Surrogate-model predictions

Within ML-r2SCAN+rVV10, V$_6$Si$_5$(110) [Ibam] with a Pd$_3$B(001) [Pnma] overlayer is found to have a work of interfacial separation of 3.59 J/m2.
GaN(100) [F$\bar{4}$3m] with an Ag(100) [Fm$\bar{3}$m] overlayer was studied in ML-r2SCAN+rVV10 (remark: this method failed a lab check: work of separation), where its work of interfacial separation equals 2.18 J/m2.
ZrW$_2$(111) [Fd$\bar{3}$m] with a Ta$_2$C(0001) [P$\bar{3}$m1] overlayer was studied in ML-r2SCAN+rVV10, where its work of interfacial separation equals 6.67 J/m2.
Fm-3m MgS(100) on C2/m ZnV2O6(001) was studied in ML-r2SCAN+rVV10, where its work of interfacial separation equals 0.52 J/m2.
Within ML-r2SCAN+rVV10, the Cu(111)–Bi$_2$O$_3$($\bar{1}$01) interface (remark: this method failed a lab check: a work of adhesion's change between two substrates) is found to have a work of separation (WoS) of 0.87 J/m2.
Within ML-r2SCAN+rVV10, AlSb(100) [F$\bar{4}$3m] with a Ni$_3$P(110) [I$\bar{4}$] overlayer (remark: this method failed a lab check: work of separation) is found to have a work of interfacial separation of 1.78 J/m2.
Within ML-r2SCAN+rVV10, Sb$_2$TeSe$_2$(0001) [R3m] with a Ti$_3$AlN(100) [Pm$\bar{3}$m] overlayer (remark: this method failed a lab check: work of separation) is found to have a work of interfacial separation of 1.56 J/m2.
Within ML-r2SCAN+rVV10, BeO$_2$H$_2$(001) [P2$_1$2$_1$2$_1$] with a ScPdSb(100) [F$\bar{4}$3m] overlayer is found to have a work of interfacial separation of 0.97 J/m2.
the TiAl(101)–LiAlO$_2$(100) interface was studied in ML-r2SCAN+rVV10 (remark: this method failed a lab check: a work of adhesion's change between two substrates), where its work of separation (WoS) equals 0.81 J/m2.
Within ML-r2SCAN+rVV10, TiAlN$_2$(001) [P4/mmm] [rock salt (100)] with a PtCoO$_2$(01$\bar{1}$2) [R$\bar{3}$m] overlayer is found to have a work of interfacial separation of 2.78 J/m2.
Within ML-r2SCAN+rVV10, CoGa(110) [Pm$\bar{3}$m] with a NiGe(101) [Pnma] overlayer is found to have a work of interfacial separation of 2.84 J/m2.
AlN(10$\bar{1}$0) [P6$_3$mc] with a NbRu(111) [P4/mmm] overlayer was studied in ML-r2SCAN+rVV10 (remark: this method failed a lab check: work of separation), where its work of interfacial separation equals 2.62 J/m2.
Within ML-r2SCAN+rVV10, Si$_2$CN$_4$(100) [Aea2] with a Ba$_2$ZnSb$_2$(010) [Ibam] overlayer is found to have a work of interfacial separation of 0.76 J/m2.
P42/mnm RuO2(101) on I4/mcm CoSn2(110) was studied in ML-r2SCAN+rVV10, where its work of interfacial separation equals 1.9 J/m2.
Within ML-r2SCAN+rVV10, In(101) [I4/mmm] with a TiAl$_3$(001) [I4/mmm] overlayer is found to have a work of interfacial separation of 2.2 J/m2.
Within ML-r2SCAN+rVV10, Sm(0001) [P6$_3$/mmc] with a TaO$_2$(100) [P4$_2$/mnm] overlayer is found to have a work of interfacial separation of 2.32 J/m2.
Within ML-r2SCAN+rVV10, Pm-3m HoRh(110) on Fm-3m Al(100) is found to have a work of interfacial separation of 3.04 J/m2.
Within ML-r2SCAN+rVV10, CsPbF$_3$(100) [Pm$\bar{3}$m] with a LiTl(100) [Pm$\bar{3}$m] overlayer (remark: this method failed a lab check: work of separation) is found to have a work of interfacial separation of 0.97 J/m2.
Ir$_2$P(100) [Fm$\bar{3}$m] with a TiB(001) [Pnma] overlayer was studied in ML-r2SCAN+rVV10, where its work of interfacial separation equals 6.02 J/m2.
Within ML-r2SCAN+rVV10, ScRh$_3$(110) [Pm$\bar{3}$m] with an YPd$_3$(100) [Pm$\bar{3}$m] overlayer is found to have a work of interfacial separation of 3.74 J/m2.
Pm-3m Pd3Sn(110) on Pnma Cr3C2(001) was studied in ML-r2SCAN+rVV10, where its work of interfacial separation equals 3.66 J/m2.
I4/mmm ZrH2(112) on Fm-3m RbBr(100) was studied in ML-r2SCAN+rVV10 (remark: this method failed a lab check: work of separation), where its work of interfacial separation equals 0.72 J/m2.
In$_4$Se$_3$(010) [Pnnm] with a ThOS(001) [P4/nmm] overlayer was studied in ML-r2SCAN+rVV10, where its work of interfacial separation equals 0.43 J/m2.
SrIn$_2$O$_4$(100) [Pnma] with a SnSe(100) [Pnma] overlayer was studied in ML-r2SCAN+rVV10, where its work of interfacial separation equals 1.16 J/m2.
Within ML-r2SCAN+rVV10, Al$_2$O$_3$(11$\bar{2}$3) [R$\bar{3}$c] with a SnO$_2$(100) [P4$_2$/mnm] overlayer is found to have a work of interfacial separation of 1.27 J/m2.
Within ML-r2SCAN+rVV10, P63/mmc Be(10-10) on I41/a BaMoO4(101) (remark: this method failed a lab check: work of separation) is found to have a work of interfacial separation of 1.01 J/m2.
Within ML-r2SCAN+rVV10, W$_5$Si$_3$(110) [I4/mcm] with a Ta$_5$Si$_3$(110) [I4/mcm] overlayer is found to have a work of interfacial separation of 5.72 J/m2.
ZnTe(100) [F$\bar{4}$3m] with a Pm(0001) [P6$_3$/mmc] overlayer was studied in ML-r2SCAN+rVV10 (remark: this method failed a lab check: work of separation), where its work of interfacial separation equals 1.94 J/m2.
Within ML-r2SCAN+rVV10, NaCl(100) [Fm$\bar{3}$m] with a Fe(100) [Im$\bar{3}$m] overlayer (remark: this method failed a lab check: work of separation) is found to have a work of interfacial separation of 0.33 J/m2.
Cu$_2$HgSiTe$_4$(001) [I$\bar{4}$2m] with a WB(001) [I4$_1$/amd] overlayer was studied in ML-r2SCAN+rVV10 (remark: this method failed a lab check: work of separation), where its work of interfacial separation equals 1.34 J/m2.
AgCu$_2$PS$_4$(110) [Pmn2$_1$] with a LaB$_6$(111) [Pm$\bar{3}$m] overlayer was studied in ML-r2SCAN+rVV10 (remark: this method failed a lab check: work of separation), where its work of interfacial separation equals 0.89 J/m2.
K$_2$Te(111) [Fm$\bar{3}$m] with a NiSi$_2$(111) [Fm$\bar{3}$m] overlayer was studied in ML-r2SCAN+rVV10 (remark: this method failed a lab check: work of separation), where its work of interfacial separation equals 0.38 J/m2.